Machine-learning estimates, not calculations

## Na(111) (Im-3m)/MoTe2(0001) (P6_3/mmc) stack
surrogate r²SCAN+rVV10 results
remark: this method failed a lab check: work of separation
work of separation: 0.56 J/m²

## Cs2ZrCl6(110) (Fm-3m)/SrZrN2(10-14) (R-3m) stack
surrogate r²SCAN+rVV10 results
work of separation: 0.25 J/m²

## LaMg(100) (Pm-3m)/SrWO4(001) (I4_1/a) stack
surrogate r²SCAN+rVV10 results
remark: this method failed a lab check: work of separation
work of separation: 2.21 J/m²

## Ti6Ge5(010) (Ibam)/Ga2AsP(001) (P-4m2) [zincblende (100)] stack
surrogate r²SCAN+rVV10 results
remark: this method failed a lab check: work of separation
work of separation: 1.92 J/m²

## P-62m Pd2Si(0001) on R-3m YOF(01-12)
surrogate r²SCAN+rVV10 results
remark: this method failed a lab check: work of separation
work of separation: 0.94 J/m²

## Ta2Si(101) (I4/mcm)/PrMg(100) (Pm-3m) stack
surrogate r²SCAN+rVV10 results
work of separation: 2.7 J/m²

## TbZn(110) (Pm-3m)/VN(100) (Fm-3m) stack
surrogate r²SCAN+rVV10 results
work of separation: 2.43 J/m²

## C2/m TaSb2(10-1) on Pa-3 RuTe2(100)
surrogate r²SCAN+rVV10 results
remark: this method failed a lab check: work of separation
work of separation: 1.02 J/m²

## NbB(010) (Cmcm)/CaHBr(001) (P4/nmm) stack
surrogate r²SCAN+rVV10 results
remark: this method failed a lab check: work of separation
work of separation: 0.43 J/m²

## R-3m Y2C(0001) on P6/mmm ScB2(10-11)
surrogate r²SCAN+rVV10 results
work of separation: 2.41 J/m²

## Pm-3m LuMg(100) on R-3m Bi4Se3(0001)
surrogate r²SCAN+rVV10 results
work of separation: 3.68 J/m²

## Sb(01-15) (R-3m)/SrSn2As2(0001) (R-3m) stack
surrogate r²SCAN+rVV10 results
work of separation: 0.39 J/m²

## P-3m1 PtTe2(0001) on Pmmn Cu3Al(001)
surrogate r²SCAN+rVV10 results
work of separation: 1.12 J/m²

## Os(0001)–Li-terminated LiAlO2(101) interface
surrogate r²SCAN+rVV10 results
remark: this method failed a lab check: a work of adhesion's change between two substrates
work of separation: 0.89 J/m²

## ScNbO4(010) (P2/c)/Li2ZrF6(10-10) (P-31m) stack
surrogate r²SCAN+rVV10 results
work of separation: 1.23 J/m²

## DyH2(111) (Fm-3m)/CsN3(112) (I4/mcm) stack
surrogate r²SCAN+rVV10 results
remark: this method failed a lab check: work of separation
work of separation: 0.56 J/m²

## P-3m1 ZrTe2(0001) on Pnma Ru4Si3(001)
surrogate r²SCAN+rVV10 results
work of separation: 0.99 J/m²

## PtSe2(0001) (P-3m1)/LiO(10-12) (P6_3/mmc) stack
surrogate r²SCAN+rVV10 results
remark: this method failed a lab check: work of separation
work of separation: 0.4 J/m²

## TlBiTe2(0001) (R-3m)/BaMg2P2(0001) (P-3m1) stack
surrogate r²SCAN+rVV10 results
work of separation: 0.46 J/m²

## HgIn(11-20) (R-3m)/Nb2Se3(10-1) (P2_1/m) stack
surrogate r²SCAN+rVV10 results
work of separation: 0.65 J/m²

## Ni3Se2(10-11) (R32)/ThNi2(0001) (P6/mmm) stack
surrogate r²SCAN+rVV10 results
work of separation: 2.2 J/m²

## Ti2GaC(0001) (P6_3/mmc)/InSb(111)A (F-43m) stack
surrogate r²SCAN+rVV10 results
remark: this method failed a lab check: work of separation
work of separation: 3.07 J/m²

## I4/mmm Pa(101) on Ibam Ti6Ge5(110)
surrogate r²SCAN+rVV10 results
work of separation: 3.49 J/m²

## Ti5Se4(110) (I4/m)/SrTiN2(001) (P4/nmm) stack
surrogate r²SCAN+rVV10 results
remark: this method failed a lab check: work of separation
work of separation: 0.64 J/m²

## NiSi(111) (Pnma)/Hf3AlN(001) (Cmcm) stack
surrogate r²SCAN+rVV10 results
work of separation: 4.67 J/m²

## BeO2H2(001) (P2_12_12_1)/CaTe(100) (Fm-3m) stack
surrogate r²SCAN+rVV10 results
work of separation: 0.86 J/m²

## AgMg(110) on TaN-ended TaN(10−11) (tungsten carbide structure)
surrogate r²SCAN+rVV10 results
remark: this method has passed no lab check, and failed one on pairs that react
work of separation: 2.39 J/m²

## Fd-3m LaNi2(100) on P4/nmm ZrSiS(001)
surrogate r²SCAN+rVV10 results
work of separation: 1.84 J/m²

## Pt(100) (Fm-3m)/ScSe(100) (Fm-3m) stack
surrogate r²SCAN+rVV10 results
work of separation: 3.68 J/m²

## RuAl(100) (Pm-3m)/SrCaGe(100) (Pnma) stack
surrogate r²SCAN+rVV10 results
remark: this method failed a lab check: work of separation
work of separation: 2.35 J/m²

## LiZn(100) (Fd-3m)/Ni3Sn4(100) (C2/m) stack
surrogate r²SCAN+rVV10 results
work of separation: 2.34 J/m²

## Ag2SiO3(011) (P2_12_12_1)/InS(010) (Pnnm) stack
surrogate r²SCAN+rVV10 results
work of separation: 1.27 J/m²